| compound | method | valence band offset (Cu2CdSnS4 relative to CuInSe2) [eV] |
|---|---|---|
| I-42d CuInSe2 (110) with an I-42m Cu2CdSnS4 (001) overlayer, coincidence cell 2 | ML-r²SCAN+rVV10 with HSE06 band edges | -0.08 |